Machine-learning estimates for possibly hypothetical materials (not first-principles results)

ML-r2SCAN+rVV10 run on ScHf2Ti3CuTe2 (Amm2) finished: estimated Eg = 0.00 eV
ML-HSE06 run on Ag2CdGeTeS3 (Cm, #8), Ag vacancy defect (remark: further charges may be stable) finished: acceptor level (0/-) above Ev = 0.06 eV
ML-r2SCAN+rVV10 with HSE06 band edges run on Cu(111) on a Sr3P2O8(01-12) substrate (remark: this method failed a lab check) finished: n-SBH = 3.46 eV
ML-HSE06 run on aluminum titanium oxide Al2TiO5 (Cmcm, #63) finished: ε∞ = 3.68